MgCd₂Te₃ in Imm2 by ML-r2SCAN meta-GGA (remark: without LO-TO splitting) -> ω_max(Γ) 248 cm⁻¹
Zn3MnS4 in P3m1 by ML-r2SCAN+rVV10 (remark: without LO-TO splitting) -> ω_max(Γ) 350 cm⁻¹